non-crystalline Ge₈Sb₂₁Te₇₁ / ML-r2SCAN+rVV10 (remark: a learned potential made the glass) / ρ 5.8 g/cc
non-crystalline Al₀.₅₉Y₀.₂₉Si₀.₁₂O₁.₅₆ / ML-r2SCAN+rVV10 (remark: a learned potential made the glass) / ρ 3.7 g/cc
non-crystalline Al₀.₇₃La₀.₂₂Ba₀.₀₅O₁.₄₇₅ / ML-r2SCAN+rVV10 (remark: a learned potential made the glass) / ρ 4.1 g/cc
non-crystalline Na₀.₅₄Sr₀.₄₆O₀.₇₃ / ML-r2SCAN+rVV10 (remark: a learned potential made the glass) / ρ 3.7 g/cc
non-crystalline N₁₈Ni₇₂Ta₁₀ / ML-DFT-r2SCAN (remark: a learned potential made the glass) / ρ 9.7 g/cc
non-crystalline Ga₈Ge₃Se₇₉Si₁₀ / ML-r2SCAN+rVV10 (remark: a learned potential made the glass) / ρ 4.0 g/cc
non-crystalline S₃₄Se₅₆Si₁₀ / ML-r2SCAN+rVV10 (remark: a learned potential made the glass) / ρ 3.2 g/cc
non-crystalline As₃₅Ge₃₇Se₂₈ / ML-r2SCAN+rVV10 (remark: a learned potential made the glass) / ρ 4.8 g/cc